Estimates for ideal, clean interfaces

Within ML-predicted r2SCAN+rVV10, I4/mmm NbGa3(101) on Cmcm SrSn(010) is found to have a work of separation of 1.3 J/m². Within ML-predicted r2SCAN+rVV10, I4/mcm W5Si3(110) on Fm-3m Na2Se(110) (remark: this method failed a lab check: work of separation) is found to have a work of separation of 1.1 J/m². Within ML-predicted r2SCAN+rVV10, a gold(110)/titanium disilicide (001) (Cmcm) stack is found to have a work of separation of 2.5 J/m². beryllium(0001) deposited on tungsten disilicide (001) was studied in ML-predicted r2SCAN+rVV10 (remark: this method has passed no lab check, and failed one on pairs that react), where its work of separation equals 2.5 J/m². a rhodium monotelluride (10-10)/cubic germanium telluride (110) stack was studied in ML-predicted r2SCAN+rVV10 (remark: this method failed a lab check: work of separation), where its work of separation equals 0.9 J/m². a tantalum nitride (10-10) (P-62m)/cubic zinc sulfide (110) stack was studied in ML-predicted r2SCAN+rVV10 (remark: this method failed a lab check: work of separation), where its work of separation equals 2.4 J/m². a cobalt(II) fluoride (100)/scandium nitride (100) stack was studied in ML-predicted r2SCAN+rVV10, where its work of separation equals 1.7 J/m². Within ML-predicted r2SCAN+rVV10, I-42m Cu2WS4(001) on Fm-3m AgCl(100) is found to have a work of separation of 0.5 J/m². Pm-3m TiRu(111) on I4/mcm KInTe2(100) was studied in ML-predicted r2SCAN+rVV10 (remark: this method failed a lab check: work of separation), where its work of separation equals 2.4 J/m². Within ML-predicted r2SCAN+rVV10, Fm-3m ZrN(100) on P4/nmm BaHBr(001) (remark: this method failed a lab check: work of separation) is found to have a work of separation of 0.6 J/m². Fm-3m Cu(100) on Pnma SrY2O4(001) was studied in ML-predicted r2SCAN+rVV10 (remark: this method failed a lab check: work of separation), where its work of separation equals 1.3 J/m². Within ML-predicted r2SCAN+rVV10, Pm-3m ZrIr3(111) on Pm-3m TbZn(110) is found to have a work of separation of 3.8 J/m². a barium hydride bromide (001)/zinc selenide (100) stack was studied in ML-predicted r2SCAN+rVV10, where its work of separation equals 0.2 J/m². Ibam Ti6Ge5(010) on I41md NbAs(103) was studied in ML-predicted r2SCAN+rVV10, where its work of separation equals 2.6 J/m². Within ML-predicted r2SCAN+rVV10, cerium(111) deposited on W-terminated ditungsten boride (001) (remark: this method has passed no lab check, and failed one on pairs that react) is found to have a work of separation of 3.9 J/m². Within ML-predicted r2SCAN+rVV10, a niobium carbide (100)/holmium(0001) stack is found to have a work of separation of 3 J/m². I4/mmm La2BiO2(103) on Fm-3m Ca(100) was studied in ML-predicted r2SCAN+rVV10, where its work of separation equals 1.3 J/m². Within ML-predicted r2SCAN+rVV10, Pm-3m MgAg(100) on P21/c MoO2(100) is found to have a work of separation of 2 J/m². a Hf3AlN(001)/bismuth(01-12) stack was studied in ML-predicted r2SCAN+rVV10, where its work of separation equals 2.1 J/m². Pm-3m HoTl(111) on P-3m1 PtSe2(0001) was studied in ML-predicted r2SCAN+rVV10, where its work of separation equals 2 J/m². P63/mmc WB2(10-12) on P63/mmc V2GaC(0001) was studied in ML-predicted r2SCAN+rVV10, where its work of separation equals 5.2 J/m². Within ML-predicted r2SCAN+rVV10, I-42d CuGaTe2(110) on F-43m ZnS(110) is found to have a work of separation of 0.2 J/m². Within ML-predicted r2SCAN+rVV10, a lanthanum oxychloride (001)/tetragonal hafnium oxide (001) stack is found to have a work of separation of 0.3 J/m². lead(001) deposited on SnO2-terminated barium stannate (001) was studied in ML-predicted r2SCAN+rVV10 (remark: this method failed a lab check: a work of adhesion's change between two substrates), where its work of separation equals 1 J/m².